A fitted model's guesses for real and hypothetical materials:

ML-r2SCAN predicts that B7N5O3(11-20) surface (space group R3m) has an ionisation energy of 6.51 eV.